Estimates from a network trained on simulations for known or invented materials (not calculations):

ML-r2SCAN meta-GGA run on TiFeCoSi2 (I-4m2, #119) finished: reflectivity for light of wavelength 650 nm = 49 %
ML-r2SCAN+rVV10 run on Zr3NbSe8 (R-3m, #166) finished: reflectivity for light of wavelength 650 nm = 42 %
ML-r2SCAN meta-GGA run on LaTiGeAsRh2 (I4mm, #107) finished: reflectivity for light of wavelength 650 nm = 50 %
ML-r2SCAN meta-GGA run on La2Mg4PdRu (Amm2, #38) finished: reflectivity for light of wavelength 650 nm = 56 %